Approximate values: calculated results with some random noise added.

For the N-N pair (NO–NO) in α-quartz silicon(IV) oxide (P3₂21, trigonal), the approximate r²SCAN lowest energy found at a separation of 3.58 Å relative to the nearest-neighbor pair (charge state -2) is -0.13 eV.
Within approximate r²SCAN, the strongest segregation energy for Re in Pt at 500 K comes to about -0.2 eV.
Approximate r²SCAN puts the activation energy of diffusion for the W–vacancy pair moving on the Cu sublattice in copper at about 2.37 eV.
When As in a void of the film (site 2, with 2 Ti, 4 Ge and 2 Si as neighbours) at a contact of amorphous Ti0.50(Si,Ge)0.50 on Si0.5Ge0.5, sample 21 is treated with approximate r2SCAN (VASP, relaxed), the energy of segregation from the bulk is -1.1 eV.
Approximate r2SCAN with HSE06 band edges barrier height ΦBn for the Au₃In/AlGaN₂ (0001) metal-semiconductor junction (remark: this method failed its lab check): 1.61 eV.
The migration barrier for 3D diffusion for Hf migration by the interstitial mechanism in ZnS (F-43m, zinc-blende, charge +4) (remark: In r2SCAN a form with the displaced host atom further from the guest, or the host further rearranged, lies up to 0.3 eV below the lowest compact form), according to approximate r²SCAN, is about 1.47 eV.
For Li on Ga's site next to P on N's site in wurtzite GaN (P63mc) (remark: Li_Ga–P_N can rearrange into a lower defect), the metastable acceptor level (0/-1) above Ev expected from approximate r²SCAN is 1.0 eV.
For R-3m Bi2Te3(0001) on Pnma Sb2Se3(101), approximate r2SCAN+rVV10 gives the work of separation W_sep as about 0.19 J/m².
For the unrelaxed work of adhesion for a Td-MoTe₂ contact to 1L-GaSe, the approximate r2SCAN+rVV10 value is 0.25 J/m².
When Se_Ge or Se_Si at the Ge/Si₀.₂₅Ge₀.₇₅(001) heterointerface (1.59·10¹⁴ at./cm²) (remark: the alloy is an ordered stand-in) is treated with approximate r²SCAN, the ΔE_seg (Si₀.₂₅Ge₀.₇₅ bulk → interface) is about -0.09 eV.
Q: What is the approximate r²SCAN solute–vacancy binding energy Eb (Eb > 0 for attraction) for the vanadium–vacancy pair moving on the Rh sublattice in metallic rhodium? A: about -0.09 eV.
